These calculated values have been blurred a little, so none is exact

According to approximate HSE06, the C-H pair (C_O–H_i) in sapphire (aluminium oxide) has a binding energy of the complex for (C_O-H_i)^{-} from C_O^{2-} + H_i^{+} (positive = bound) of 4.37 eV.
According to approximate HSE06, the As-Si pair (As_Ga–Si_Ga) in ZB gallium(III) arsenide has a binding energy of the complex for (As_Ga-Si_Ga)^{+} from As_Ga^{0} + Si_Ga^{+} (positive = bound) of 0.4 eV.
At the approximate HSE06 level, the Li-vacancy pair (Li_Zn–V_O) in zincite (zinc(II) oxide) (remark: a level of Li_Zn(0) may be missing; Li_Zn probably holds its hole too weakly here) shows a binding energy of the complex for p-type limit, EF = Ev (positive = bound) of 1.19 eV.
At the approximate HSE06 level, the Al-Ta pair (Al_Zr–Ta_Zr) in monoclinic zirconium oxide (remark: the host may rearrange around Al_Zr–Ta_Zr(+2); the host may rearrange around Al_Zr(+1)) shows a binding energy of the complex for (Al_Zr-Ta_Zr)^{2+} from Al_Zr^{+} + Ta_Zr^{+} (positive = bound) of 0.03 eV.
At the approximate HSE06 level, the F-Sr pair (F_O–Sr_Hf) in ordered Hf0.5Zr0.5O2 (Pc) (compositionally ordered alloy) shows a binding energy of the complex for EF = Ev + Eg/2 (positive = bound) of 0.82 eV.
At the approximate HSE06 level, the Ti-H pair (Ti_Al–H_i) in 2H-aluminum nitride shows a binding energy of the complex for EF = Ev + Eg/2 (positive = bound) of 0.6 eV.
At the approximate HSE06 level, the Hf-O pair (Hf_Si–O_i) in low quartz (silicon dioxide) (remark: Hf_Si–O_i(+1) is lower with its parts further apart) shows a binding energy of the complex for (Hf_Si-O_i)^{+} from Hf_Si^{0} + O_i^{+} (positive = bound) of 0.72 eV.
At the approximate HSE06 level, the vacancy-H pair (V_O–H_i) in cubic yttrium(III) oxide (Ia-3) shows a binding energy of the complex for (V_O-H_i)^{-} from V_O^{0} + H_i^{-} (positive = bound) of -0.02 eV.
According to approximate HSE06, the Be-P pair (Be_Si–P_Si) in 4H-silicon carbide (P63mc) has a binding energy of the complex for (Be_Si-P_Si)^{0} from Be_Si^{-} + P_Si^{+} (positive = bound) of 0.68 eV.
At the approximate HSE06 level, the S-S pair (S_C–S_C) in carbon (C) (Fd-3m) shows a binding energy of the complex for (S_C-S_C)^{2+} from S_C^{+} + S_C^{+} (positive = bound) of 0.22 eV.
According to approximate HSE06, Al on Ga's site next to N on O's site in InGaZnO4 (P2/m) (an ordered alloy) has a binding energy of the complex for neutral defects (positive = bound) of -1 eV.
According to approximate HSE06, the Au-Na pair (Au_Si–Na_i) in diamond cubic silicon (Fd-3m) has a binding energy of the complex for (Au_Si-Na_i)^{2-} from Au_Si^{-} + Na_i^{+} + 2 e⁻ (positive = bound) of 0.61 eV.